Estimates, from a fitted model

ML-estimated highest phonon frequency [meV]
GdInO$_{13}$P$_4$ is 152
Rb$_{0.05}$K$_{0.95}$N$_3$ is 252
PbSSe$_2$ is 48.6
Fe$_2$PtS$_4$ is 46.9
C0.06Si0.94 is 81.5
C$_6$CrCs$_2$KN$_6$ is 263
EuMg$_2$O$_6$Ta is 97.8
Cu$_{0.7}$Sb$_{0.3}$ is 26.4
B$_4$In$_3$O$_{12}$Yb is 165
B$_2$GeMgO$_6$ is 156
ordered Li$_{0.5}$Cs$_{0.5}$Cl is 34.0
Si0.87Sn0.13 is 62.5
B$_8$Cs is 143
CrH$_2$O$_2$ is 406
Cd$_2$Sb$_2$Se$_5$ is 26.4
K3FeF2 is 33.3
NdCo₀.₆Zn₀.₄Si is 43.3
ClCu$_3$Se$_3$Te is 31.7
B$_6$Rh is 131
Cu$_5$GeMgTe$_7$ is 32.7
Ge$_2$K$_2$Mg$_2$O$_7$ is 104
Cs$_{0.15}$Na$_{0.85}$H$_4$IO$_2$ is 369
CsHgS$_3$ is 54.9
Co5BiB2 (I4/mcm) is 74.3